Surrogate-model predictions for real and hypothetical materials.

With ML-DFT-r2SCAN, we obtain for hexagonal YbBr3F12 (P63/m) an effective mass (holes) of 12.5 m_e. Calculations on Lu4Ru6O19 (P1) with ML-DFT-r2SCAN yield an effective mass (holes) of 10.1 m_e. Calculations on CuZnGaSe3 (C2221) with ML-r2SCAN+rVV10 yield an effective mass (holes) of 0.77 m_e. Calculations on orthorhombic RbNbS3 (Cmc21) with ML-HSE06 with spin–orbit coupling yield an effective mass (holes) of 0.97 m_e. Calculations on tetragonal BaCaNi4V4O16 (I-4c2) with ML-r2SCAN+U yield an effective mass (holes) of 8.7 m_e. Calculations on Mg2ZnAs2 (P3m1) with ML-DFT-r2SCAN yield an effective mass (holes) of 0.48 m_e. Calculations on monoclinic TiV2O7 (P21) with ML-DFT-r2SCAN yield an effective mass (holes) of 4.9 m_e. Calculations on Dion–Jacobson layered perovskite CsLaNb2O7 with ML-DFT-r2SCAN yield an effective mass (holes) of 3.06 m_e. With ML-DFT-HSE06, we obtain for monoclinic Ge3O5 (C2/c) an effective mass (holes) of 1.71 m_e. With ML-DFT-r2SCAN, we obtain for hexagonal CsWO3F (P-6) an effective mass (holes) of 4.1 m_e. With ML-DFT-r2SCAN, we obtain for AgAlGeSe4 (I-4) an effective mass (holes) of 1.26 m_e. Calculations on triclinic Na3V2Zn3Mo6P9O38 (P-1) with ML-r2SCAN+U yield an effective mass (holes) of 21.6 m_e. Calculations on triclinic Rb2InMoF6 (P-1) with ML-r2SCAN+U yield an effective mass (holes) of 2.60 m_e. With ML-r2SCAN+U, we obtain for weberite-type Ba2U2O7 an effective mass (holes) of 29.9 m_e. With ML-r2SCAN+rVV10, we obtain for KNaIn2Cl8 (I-4) an effective mass (holes) of 7.0 m_e. With ML-r2SCAN+rVV10, we obtain for tetragonal CsMg4Sb2As (P4/mmm) an effective mass (holes) of 0.73 m_e. Calculations on triclinic RbSb2Cl7 (P-1) with ML-r2SCAN+rVV10 yield an effective mass (holes) of 4.1 m_e. With ML-r2SCAN+rVV10, we obtain for triclinic C16H19BrO3 (P-1) an effective mass (holes) of 10.9 m_e. With ML-DFT-r2SCAN, we obtain for rhombohedral HgCa3F8 (R-3) an effective mass (holes) of 7.0 m_e. Calculations on tetragonal Ba4Sr6As5H5 (P4/nmm) with ML-r2SCAN+rVV10 yield an effective mass (holes) of 0.68 m_e. With ML-r2SCAN+rVV10, we obtain for orthorhombic KNa3LiInBr6 (Pnma) an effective mass (holes) of 2.61 m_e. With ML-DFT-r2SCAN, we obtain for GeNb3(PO4)6 (R3) an effective mass (holes) of 9.9 m_e. With ML-DFT-r2SCAN, we obtain for orthorhombic Cd4As2Se (Cmcm) an effective mass (holes) of 0.38 m_e. Calculations on C12H10Cl2HgGe2Se4 (P-1) with ML-r2SCAN+rVV10 yield an effective mass (holes) of 3.8 m_e. With ML-DFT-r2SCAN, we obtain for orthorhombic La2GaN3 (Cmc21) an effective mass (holes) of 1.45 m_e. Calculations on trigonal Fr3Rb9Se4S2 (P-31m) with ML-r2SCAN+rVV10 yield an effective mass (holes) of 5.1 m_e. With ML-r2SCAN+rVV10, we obtain for monoclinic Li3ZrTi2Bi3O12 (P21/c) an effective mass (holes) of 2.84 m_e. Calculations on LaTaON2 (Fmmm) with ML-DFT-r2SCAN yield an effective mass (holes) of 0.80 m_e. Calculations on monoclinic C7H8O2 (P21/c) with ML-r2SCAN+rVV10 yield an effective mass (holes) of 6.6 m_e. Calculations on monoclinic NiGa2GeO6 (C2/c) with ML-r2SCAN+U yield an effective mass (holes) of 5.7 m_e. With ML-DFT-r2SCAN, we obtain for Rb2BeBr3F (Immm) an effective mass (holes) of 2.36 m_e. With ML-r2SCAN+U, we obtain for monoclinic GeV2O6 (C2/m) an effective mass (holes) of 4.6 m_e.